Estimated by a model fitted to DFT

| compound | functional | remark | work of separation W_sep [J m⁻²] |
|---|---|---|---|
| YSi2 (101) [I4_1/amd]/NbRu (101) [P4/mmm] junction | ML-r2SCAN+rVV10 | - | 3.51 |
| scheelite-structured BaWO4 (101) covered by Sr (111) | ML-r2SCAN+rVV10 | this method failed a lab check: a work of adhesion's change between two substrates | 0.75 |
| Tc (0001) [P6_3/mmc]/CaSO4 (010) [Cmcm] junction | ML-r2SCAN+rVV10 | this method failed a lab check: work of separation | 0.5 |
| Ir (111) [Fm-3m]/V5Si3 (101) [I4/mcm] junction | ML-r2SCAN+rVV10 | - | 5.54 |
| PdCu3 (111) [Pm-3m]/Sb (0001) [R-3m] junction | ML-r2SCAN+rVV10 | - | 1.48 |
| Pnma BaCO3(100) on R-3c InF3(0001) | ML-r2SCAN+rVV10 | - | 0.7 |
| Nb2Se3 (10-1) [P2_1/m]/PdAs2 (110) [Pa-3] junction | ML-r2SCAN+rVV10 | - | 0.63 |
| LaAlO3 (11-20) [R-3c]/CdF2 (110) [Fm-3m] junction | ML-r2SCAN+rVV10 | - | 1.82 |
| Fm-3m Pt(100) on P6422 TaSi2(10-10) | ML-r2SCAN+rVV10 | - | 5.2 |
| Pd5B2 (201) [C2/c]/AuSn4 (010) [Ccce] junction | ML-r2SCAN+rVV10 | - | 2.19 |
| Fddd Ag2SeO4(001) on C2/c Al2Ge2O7(11-1) | ML-r2SCAN+rVV10 | - | 1.07 |
| WSi2 (110) [I4/mmm]/NaLuS2 (10-14) [R-3m] junction | ML-r2SCAN+rVV10 | this method failed a lab check: work of separation | 1.11 |
| PdCu3 (100) [Pm-3m]/Au (111) [Fm-3m] junction | ML-r2SCAN+rVV10 | - | 3.17 |
| Y2C (10-14) [R-3m]/BaNb2O6 (010) [C222_1] junction | ML-r2SCAN+rVV10 | this method failed a lab check: work of separation | 1.64 |
| MoP (10-11) [P-6m2]/PtCoO2 (01-12) [R-3m] junction | ML-r2SCAN+rVV10 | - | 2.63 |
| P4/mmm CoPt(001) on P63/mcm Y5Ge3(10-10) | ML-r2SCAN+rVV10 | - | 3.88 |